A fitted model's guesses for real and hypothetical materials (not calculations).

ML-r2SCAN meta-GGA run on CoNi2Ga8 [C2/m] finished: ρ0 × λ = 15.6 ×10⁻¹⁶ Ω m²
ML-r2SCAN meta-GGA run on La₆Rh₃Zn [P2₁/m] finished: ρ0 × λ = 37.8 ×10⁻¹⁶ Ω m²
ML-r2SCAN meta-GGA run on Mg₂ZrIn₄Cu₂Ni₆ [Amm2] finished: ρ0 × λ = 15.2 ×10⁻¹⁶ Ω m²
ML-r2SCAN meta-GGA run on Eu₃Ta₂V₃Pt₆ [C2/m] finished: ρ0 × λ = 27.8 ×10⁻¹⁶ Ω m²